According to ML-r2SCAN with HSE06 band edges, B on S's site in Cu2InGaS4 (space group I-4) (remark: further charges may be stable) has an E(0/-1) - E_VBM of 0.76 eV.

At the ML-HSE06 level, a Zn vacancy in BaTb2ZnO5 (space group P2) (remark: further charges may be stable; 4f levels left out) shows an E(0/-1) - E_VBM of 0.81 eV.

At the ML-r2SCAN with HSE06 band edges level, a H interstitial in Cu3VSe4 (copper vanadium selenide) (space group P-43m) (remark: further charges may be stable) shows an E(0/-1) - E_VBM of 1.23 eV.

At the ML-HSE06 level, a Zr vacancy in ZrRhBi (space group P63mc) (remark: further charges may be stable) shows an E(0/-1) - E_VBM of 0.07 eV.

According to ML-HSE06, Co on Sr's site in SrFePF (space group P4/nmm) (remark: further charges may be stable) has an E(0/-1) - E_VBM of 0.67 eV.

At the ML-HSE06 level, P substituting for O in calcium-ferrite-type CaCo2O4 (remark: further charges may be stable) shows an E(0/-1) - E_VBM of 2.39 eV.

According to ML-HSE06, a Mn vacancy in MnZnTe2 (space group Cm) (remark: further charges may be stable) has an E(0/-1) - E_VBM of 0.48 eV.

At the ML-HSE06 level, Co substituting for Cu in Na3Cu3Sb2 (space group R-3m) (remark: further charges may be stable) shows an E(0/-1) - E_VBM of 0.99 eV.

According to ML-r2SCAN with HSE06 band edges, an O vacancy in Ba2MgHf6O6N6 (space group R-3) (remark: further charges may be stable) has an E(0/-1) - E_VBM of 3.31 eV.

At the ML-DD-RSH-CAM level, Cu on Zr's site in Ba6SrZr(FeO3)6 (space group R-3) (remark: further charges may be stable) shows an E(0/-1) - E_VBM of 1.72 eV.

At the ML-DD-RSH-CAM level, Br substituting for O in HfO2 (hafnium oxide) (space group P21/c) (remark: further charges may be stable) shows an E(0/-1) - E_VBM of 6.40 eV.

According to ML-r2SCAN+rVV10 with HSE06 band edges, Sb on Te's site in In2Te3 (space group I41md) (remark: further charges may be stable) has an E(0/-1) - E_VBM of 0.58 eV.

According to ML-DD-RSH-CAM, a H interstitial in Rb2ZrAs2 (space group P-4m2) (remark: further charges may be stable) has an E(0/-1) - E_VBM of 1.18 eV.

At the ML-r2SCAN+rVV10 with HSE06 band edges level, Sn substituting for Bi in Ca2BiAt (space group P63/mmc) (remark: further charges may be stable) shows an E(0/-1) - E_VBM of 0.44 eV.

According to ML-r2SCAN+rVV10 with HSE06 band edges, Mg substituting for Cu in SrSmCuS3 (space group Pnma) (remark: further charges may be stable; 4f levels left out) has an E(0/-1) - E_VBM of 2.30 eV.

According to ML-r2SCAN+rVV10 with HSE06 band edges, Pb substituting for Bi in BiCl3 (bismuth chloride) (space group P-31m) (remark: further charges may be stable) has an E(0/-1) - E_VBM of 1.32 eV.

At the ML-r2SCAN with HSE06 band edges level, Ag on the Al site in Ag2AlGaO4 (space group P-3m1) (remark: further charges may be stable) shows an E(0/-1) - E_VBM of 1.83 eV.

According to ML-DD-RSH-CAM, Hg on the Se site in ordered Mg0.75Hg0.25Se (space group P-43m) (remark: further charges may be stable) has an E(0/-1) - E_VBM of 3.08 eV.

According to ML-r2SCAN with HSE06 band edges, Li substituting for Be in BeSiAsP (space group Cc) (remark: further charges may be stable) has an E(0/-1) - E_VBM of 0.06 eV.

At the ML-DD-RSH-CAM level, O substituting for As in CaCd7In32Sb4As28Se8 (space group Cm) (remark: further charges may be stable) shows an E(0/-1) - E_VBM of 0.73 eV.

At the ML-DD-RSH-CAM level, Te substituting for O in C16H12K2O6 (space group P21/c) (remark: further charges may be stable) shows an E(0/-1) - E_VBM of 5.31 eV.

According to ML-r2SCAN+rVV10 with HSE06 band edges, Rb vacancy in KRb4Li2Nb2S12 (space group C2/c) (remark: further charges may be stable) has an E(0/-1) - E_VBM of 0.80 eV.

According to ML-DD-RSH-CAM, N substituting for S in K2Ti3Sb2Se4S9 (space group Cmcm) (remark: further charges may be stable) has an E(0/-1) - E_VBM of 0.57 eV.

At the ML-r2SCAN+rVV10 with HSE06 band edges level, P substituting for S in ZrSnS3 (space group Pnma) (remark: further charges may be stable) shows an E(0/-1) - E_VBM of 0.27 eV.